# Approximate values from a learned model for materials that may not exist

With ML-r2SCAN+rVV10, we obtain for the interface between Rh(111) and rock salt-type TiC(110) (remark: this method failed a lab check) a separation work of 5.29 J/m^2.

With ML-r2SCAN+rVV10 with HSE06 band edges, we obtain for Pmmn Cu3Sn(100) on P-31m Li2ZrF6(10-10) (remark: this method failed a lab check) a Schottky barrier to the conduction band of 2.92 eV.

Calculations on Ru1 Ti4 V1 Zn2 [No. 43] with ML-r2SCAN yield a plasma frequency ωp of 1.80 eV.

With ML-r2SCAN, we obtain for the (101) face of Pt9 Rh7 Ta4 [No. 123] a surface energy of 2.52 J/m^2.

With ML-r2SCAN+rVV10, we obtain for the (101) face of Ag1 Au1 Mg1 Si1 Te4 [No. 82] a surface energy of 0.38 J/m^2.

Calculations on GeSiHI [P3m1] with ML-r2SCAN yield a formation energy from the elements of -0.08 eV atom⁻¹.

Calculations on Cu1 Na2 S4 Sc1 [No. 111] with ML-HSE06 yield an estimated VBM–CBM gap of 0.03 eV.

Calculations on Co3 Fe3 Rh2 [No. 38] with ML-r2SCAN yield an estimated VBM–CBM gap of 0.00 eV.